Surrogate-model predictions

Compound; Symmetry; Case; Theory; Result
GaSb; -; Ni(i)(+1), zinc-blende; ML-predicted HSE06; hopping barrier for long-range diffusion 0.35 eV
InP; F-43m; Ag in interstitial configuration, q = +2, zinc-blende; estimated r2SCAN; long-range migration barrier 0.65 eV
Cu2O; Pn-3m; migration of interstitial P, cuprite, charge -1; ML-estimated HSE06; migration energy 1.01 eV
Ga2O3; -; Fe interstitial carrying total charge +4, β-phase; surrogate HSE06; migration barrier 0.98 eV